{"compound": "Ho3Mg2AlAg4Se10", "space_group": "I-42m", "system": "(001) surface", "method": "ML-r2SCAN+rVV10", "surface energy per unit area [J m-2]": 0.58}